Machine-learning estimates, not calculations

Task: estimate the ML-estimated r2SCAN+rVV10 result for P-6m2 MoC(10-10) on Fm-3m Li2S(111) (remark: this method failed a lab check: work of separation).
Answer: separation work 0.65 J m-2

Task: estimate the ML-estimated r2SCAN+rVV10 result for NiGe(011) covered by Hf(0001) (remark: this method has passed no lab check, and failed one on pairs that react).
Answer: ideal work of separation (W_sep) 3.85 J m-2

Task: estimate the ML-estimated r2SCAN+rVV10 result for P21/m ZrTe3(001) on P21/c HfO2(111) (remark: this method failed a lab check: work of separation).
Answer: separation work 0.44 J m-2

Task: estimate the ML-estimated r2SCAN+rVV10 result for the SnSe(010) [Cmcm]/GaSb(100) [F-43m] interface.
Answer: separation work 0.51 J m-2

Q: What does ML-estimated r2SCAN+rVV10 give for the GaSe(0001) [P-6m2]/ZnWO4(110) [P2/c] interface?
A: The separation work is 0.3 J m-2.

Q: What does ML-estimated r2SCAN+rVV10 give for the ZrTe(10-11) [P-6m2]/CaSb2O6(10-11) [P-31m] interface (remark: this method failed a lab check: work of separation)?
A: The separation work is 3.26 J m-2.

Task: estimate the ML-estimated r2SCAN+rVV10 result for I4/mmm TiAl3(101) on Ibam V6Si5(010).
Answer: separation work 3.56 J m-2

Q: What does ML-estimated r2SCAN+rVV10 give for LaAlO3(11−20) covered by Pb(001) (remark: this method failed a lab check: a work of adhesion's change between two substrates)?
A: The ideal work of separation (W_sep) is 0.45 J m-2.